Task: estimate the ML-r²SCAN shifted to the HSE06 gap + SOC result for Ba9 Bi13 K2 Nb1 [R3, No. 146].
Answer: linear absorption coefficient (direct transitions, 589 nm) 38 per μm

Q: What does ML-r²SCAN shifted to the HSE06 gap + SOC give for Bi1 O5 Sc1 Si1 [Pbca, No. 61]?
A: The linear absorption coefficient (direct transitions, 589 nm) is 0 per μm.

Q: What does ML-r²SCAN+rVV10 shifted to the HSE06 gap give for Cd1 Cl3 Cs2 F1 [P1, No. 1]?
A: The linear absorption coefficient (direct transitions, 589 nm) is 0 per μm.

Task: estimate the ML-r²SCAN shifted to the HSE06 gap result for Li2 O12 P4 Sr1 [Pnma, No. 62].
Answer: linear absorption coefficient (direct transitions, 589 nm) 0 per μm

Task: estimate the ML-r²SCAN+rVV10 shifted to the HSE06 gap result for K1 O6 Ta1 U1 [P312, No. 149].
Answer: linear absorption coefficient (direct transitions, 589 nm) 0 per μm

Task: estimate the ML-r²SCAN+rVV10 shifted to the HSE06 gap result for C32H28N2Se6S2 [I41/amd].
Answer: linear absorption coefficient (direct transitions, 589 nm) 1 per μm

Task: estimate the ML-r²SCAN+rVV10 shifted to the HSE06 gap result for Hf1 Mo6 S8 [Fmm2, No. 42].
Answer: linear absorption coefficient (direct transitions, 589 nm) 18 per μm

Q: What does ML-r²SCAN+rVV10 shifted to the HSE06 gap give for C₆H₈CsNO₄ [C2/c, No. 15]?
A: The linear absorption coefficient (direct transitions, 589 nm) is 0 per μm.

Q: What does ML-r²SCAN+rVV10 shifted to the HSE06 gap give for C₁₆H₁₆Au₂Cl₄CdN₁₀ [C2/m, No. 12]?
A: The linear absorption coefficient (direct transitions, 589 nm) is 0 per μm.

Task: estimate the ML-r²SCAN+rVV10 shifted to the HSE06 gap result for Tm₂MgSe₄ spinel.
Answer: linear absorption coefficient (direct transitions, 589 nm) 0 per μm

Q: What does ML-r²SCAN+rVV10 shifted to the HSE06 gap give for Ba2 Bi2 Cl1 F6 N1 [R3, No. 146]?
A: The linear absorption coefficient (direct transitions, 589 nm) is 0 per μm.

Q: What does ML-r²SCAN+rVV10 shifted to the HSE06 gap give for HgAt3 [C2]?
A: The linear absorption coefficient (direct transitions, 589 nm) is 16 per μm.

Q: What does ML-r²SCAN+rVV10 shifted to the HSE06 gap give for CsKSr2Sb2 [P4mm]?
A: The linear absorption coefficient (direct transitions, 589 nm) is 0 per μm.

Task: estimate the ML-r²SCAN+U shifted to the HSE06 gap result for Cl3 Fr1 Mn1 [Pnma, No. 62].
Answer: linear absorption coefficient (direct transitions, 589 nm) 0 per μm

Q: What does ML-r²SCAN+U shifted to the HSE06 gap give for Ca2 In2 O5 [Pbam, No. 55]?
A: The linear absorption coefficient (direct transitions, 589 nm) is 0 per μm.

Task: estimate the ML-r²SCAN shifted to the HSE06 gap result for Sr2LaTaN4 [P2/m].
Answer: linear absorption coefficient (direct transitions, 589 nm) 8 per μm